Neural-network predictions for real and hypothetical materials:

Cr₈W (space group I4/mmm, No. 139) / ML-r2SCAN+rVV10, quasi-harmonic to first order / mean linear thermal expansion coefficient at 300 K from r2SCAN 9.0 ppm/°C
Au₃PSe₄ (space group Pmn2₁, No. 31) / ML-r2SCAN+rVV10, quasi-harmonic to first order / mean linear thermal expansion coefficient at 300 K from r2SCAN 13.8 ppm/°C
La2WO6 (space group P42/mnm) / ML-r2SCAN, quasi-harmonic to first order / mean linear thermal expansion coefficient at 300 K from r2SCAN 4.0 ppm/°C
Cu₃Ge₉Te₁₂As₇S₃ (space group Ama2, No. 40) / ML-r2SCAN+rVV10, quasi-harmonic to first order / mean linear thermal expansion coefficient at 300 K from r2SCAN 10.2 ppm/°C
Cu₂CTe₃ (space group P2₁/m, No. 11) / ML-r2SCAN+rVV10, quasi-harmonic to first order / mean linear thermal expansion coefficient at 300 K from r2SCAN 17.2 ppm/°C
Nb₃AsSe₃ (space group P6₃/m, No. 176) / ML-r2SCAN, quasi-harmonic to first order / mean linear thermal expansion coefficient at 300 K from r2SCAN 9.2 ppm/°C
ordered InAs₀.₈₇₅P₀.₁₂₅ (space group F4̄3m, No. 216) / ML-DFT-r2SCAN / average linear thermal expansion coefficient at 300 K 5.4 ppm/°C
CaZr₄S₈ (space group R3̄m, No. 166) / ML-r2SCAN, quasi-harmonic to first order / mean linear thermal expansion coefficient at 300 K from r2SCAN 12.8 ppm/°C